Properties predicted by machine learning for materials that may not exist (not first-principles results).

Calculations on Rh6PtZn (space group C2/m) with ML-DFT (r2SCAN) yield an unscreened plasma frequency of 3.89 eV.

Calculations on HfNbNi2 (space group Fm-3m) with ML-DFT (r2SCAN) yield an unscreened plasma frequency of 4.77 eV.